Estimated by a model fitted to DFT

crystal; system; functional; binding energy evaluated at the valence band's top [eV]
α-quartz SiO2; single O interstitial adjacent to one Li atom in an interstitial position; ML-estimated HSE06; -0.88